Calculated results with some random noise added

monoclinic hafnium(IV) oxide [#14], Zr_Hf–Sr_Hf pair by approximate HSE06 (remark: the host may rearrange around Sr_Hf(0)) => binding energy (positive if they attract) (Sr_Hf(0) + Zr_Hf(0) → Sr_Hf–Zr_Hf(0)) -0.51 eV
baddeleyite (zirconium(IV) oxide), Sr_Zr–F_O pair by approximate HSE06 (remark: the host may rearrange around F_O–Sr_Zr(+2); the host may rearrange around Sr_Zr(+2)) => binding energy (positive if they attract) (Fermi level at the host's own trapped hole's level) 0.37 eV
ordered ferroelectric hafnium zirconate [#7], argon diffusing interstitially, net charge 0 by approximate r2SCAN (remark: r2SCAN's barrier changed by -0.35 eV from the smaller supercell to the larger, so it may not be converged in the cell's size) => migration barrier (along [0 0 1]) 1.19 eV
4H-carborundum [#186], C_i–Cl_C pair by approximate HSE06 (remark: Cl_C–C_i(+1) has rearranged away from the named sites; Cl_C–C_i(0) has rearranged away from the named sites) => transition level above valence band (+1/0) 2.78 eV
β-Si3N4 [P63/m], Mg on Si's site next to P on Si's site by approximate HSE06 => transition level below conduction band (-1/-3) 1.32 eV
sapphire (aluminum(III) oxide), Ge_Al–C_Al pair by approximate HSE06 => transition level above valence band (+1/0) 4.81 eV
wurtzite aluminium nitride, V_N–Li_Al pair by approximate HSE06 => transition level above valence band (+1/0) 1.93 eV
α-quartz silicon(IV) oxide [#154], tin diffusing interstitially, net charge 0 by approximate r2SCAN (remark: r2SCAN's barrier changed by +0.57 eV from the smaller supercell to the larger, so it may not be converged in the cell's size; The lowest form's or the saddle's largest moves, in the smaller cell and then in HSE06, add up to over 0.8 Å, so HSE06's value is less sure) => migration barrier (along [0 0 1]) 0.44 eV